# Machine-learning estimates for materials that may not exist (not first-principles results)

AlP0.125As0.875/Al0.25Ga0.75As0.8125P0.1875 interface on a (001) GaAs0.9375P0.0625 substrate; ML-HSE06 with spin–orbit coupling (remark: this method failed a lab check); hole barrier from the first layer into the second layer -0.42 eV
BaP2O6 (P21/c); ML-r2SCAN meta-GGA; static k value 7.6
Ge0.74Ta0.26O1.94N0.12 glass; ML-HSE06 hybrid DFT (remark: a learned potential made the glass); estimated band gap including tail states 4.26 eV
SrIrIn2 (Cmcm), (010) face; an ML model of the study of adsorption in HSE06 (starting from r2SCAN's structures); E_ads(N) from HSE06 0.71 eV
a-SiO2 with a Ta3W overlayer; ML-r2SCAN meta-GGA (remark: a learned potential made the glass; this method failed a lab check); Φm,eff 4.05 eV
Cd2Ge3O8 (C2/m), (31-1) face, from the bulk band edges; ML-r2SCAN+U; ionization energy 7.47 eV
Al2O3-La2O3-SiO2 glass (36.7 mol% La2O3 and 16.5 mol% SiO2, balance Al2O3); ML-r2SCAN meta-GGA (remark: a learned potential made the glass); estimated band gap including tail states 4.19 eV
MgHg2Te3S3 (P4/mmm); ML-r2SCAN meta-GGA; bare plasma frequency ωpl 4.28 eV
Sr0.5Pb0.5HfO3/BaZr0.25Sn0.75O3 on BaSnO3(001); an ML model of a dielectric-dependent hybrid with spin–orbit coupling (remark: this method failed a lab check); hole barrier from the first layer into the second layer 1.20 eV
KBS4O14 (Cc), O_i defect, optimal growth conditions for forming the defect; ML-r2SCAN with HSE06 band edges (remark: further charges may be stable); midgap formation energy 2.10 eV
Ni3Si on 3C-SiC(110); ML-r2SCAN with HSE06 band edges (remark: this method failed a lab check); Schottky barrier to the conduction band 0.64 eV
LiI (111) [Fm-3m]/TiO2 (110) [P42/mnm] interface; ML-r2SCAN+rVV10 (remark: this method failed a lab check); work of separation per unit area 0.51 J m-2